Zr₇Se₁₂ (zirconium selenide) (P3̄1m), (0001) face / ML-r2SCAN+rVV10 / surface energy σ 0.20 J/m²